Learned estimates of DFT results for materials that may not exist (not simulated directly).

[ML-r²SCAN+rVV10 shifted to the HSE06 gap] Li16H15FN2O4 (P-1): predicted onset above band gap = 0.19 eV
[ML-r²SCAN shifted to the HSE06 gap] Cs3NpO4(O2) (P21/c): predicted onset above band gap = 0.32 eV
[ML-DFT (r2SCAN)] YAl6Cu15Rh3 (P4/mmm): interband ε2 (1 eV) = 44
[ML-DFT (r2SCAN)] ZrTiCrCo (P4mm): interband ε2 (3 eV) = 22
[ML-DFT (r2SCAN)] Ho3RuO7 (Amm2): Debye temperature of the mean phonon frequency = 634 K
[ML-r²SCAN with spin–orbit coupling] Si2Pd(SeO3)2Cl2 (P21/c): valence spin splitting coefficient α = 0.000 eV Å
[ML-DFT (r2SCAN)] Ti6PdAl2 (P-62m): interband ε2 (1 eV) = 35
[ML-r²SCAN+rVV10] Ba4U8Ge15Se5 (P-62m): elastic constant (C12) = 38 GPa